# ML estimates for materials that may not exist (not simulated directly)

Within ML-DFT (r2SCAN), tetragonal Ru4CaRh5 (P4/mmm) is found to have an elastic constant (C12) of 113 GPa.
Within ML-r²SCAN+U, monoclinic ZnPtV(PO4)3 (Cc) is found to have an elastic constant (C12) of 110 GPa.
orthorhombic Ni5SiZn6 (Cmmm) was studied in ML-DFT (r2SCAN), where its elastic constant (C12) equals 95 GPa.
Sr2LaGeN (P4/mmm) was studied in ML-DFT (r2SCAN), where its elastic constant (C12) equals 28 GPa.
orthorhombic BaNi2As4 (Fddd) was studied in ML-DFT (r2SCAN), where its elastic constant (C12) equals 54 GPa.
rhombohedral MgScAlInAu4 (R-3m) was studied in ML-DFT (r2SCAN), where its elastic constant (C12) equals 92 GPa.
Within ML-DFT (r2SCAN), tetragonal RhSc2 (P4/nbm) is found to have an elastic constant (C12) of 74 GPa.
IrCuAl6 (Pmm2) was studied in ML-DFT (r2SCAN), where its elastic constant (C12) equals 85 GPa.
Within ML-DFT (r2SCAN), rhombohedral Hf8Mg3In8Ga3 (R-3m) is found to have an elastic constant (C12) of 59 GPa.
Within ML-DFT (r2SCAN), orthorhombic Sr3BiPO7 (Pmma) is found to have an elastic constant (C12) of 50 GPa.
Within ML-r²SCAN+rVV10, SrSeBi2 (R-3m) is found to have an elastic constant (C12) of 29 GPa.
RhIr2 (P-3m1) was studied in ML-DFT (r2SCAN), where its elastic constant (C12) equals 200 GPa.